These calculated values have been blurred a little, so none is exact.

With the approximate HSE06 functional, the pairing energy for neutral pair from neutral constituents (positive means attraction) for beryllium incorporated on the aluminum sublattice neighboring carbon incorporated on the arsenic sublattice in zinc blende AlAs (remark: Be_Al–C_As(0) may not be converged) works out to about 0.01 eV.
Evaluating the pairing energy for neutral pair from neutral constituents (positive means attraction) for germanium incorporated on the aluminum sublattice neighboring titanium incorporated on the aluminum sublattice in α-Al₂O₃ (R3̄c, no. 167) with approximate HSE06 gives about 0.25 eV.
Next is nitrogen incorporated on the oxygen sublattice neighboring silicon incorporated on the zirconium sublattice in monoclinic ZrO₂ (P2₁/c, no. 14), where approximate HSE06 puts the pairing energy for neutral pair from neutral constituents (positive means attraction) at about 0.8 eV.
The value we adopt for the approximate HSE06 pairing energy for neutral pair from neutral constituents (positive means attraction) of Mg on Al's site next to Si on Al's site in theta-Al2O3 (C2/m) is about 6.45 eV.
The predicted pairing energy for neutral pair from neutral constituents (positive means attraction) for a substitutional zinc impurity neighboring the oxygen interstitial in diamond cubic Si, using approximate HSE06, is 0.4 eV.
Method: approximate HSE06; property: pairing energy for neutral pair from neutral constituents (positive means attraction); structure: yttrium incorporated on the hafnium sublattice neighboring the hydrogen interstitial in monoclinic HfO₂; value: 5.07 eV.
